# Estimates from a network trained on simulations for materials that may not exist (not simulated directly)

compound & theory & remark & elastic modulus (E) [GPa] \\
\hline
amorphous Ga79Sn21 oxide & ML-r²SCAN+rVV10 & a learned potential made the glass & 126 \\
amorphous Mo59Nb16Te14La11 oxide & ML-r²SCAN+rVV10 & a learned potential made the glass & 47.4 \\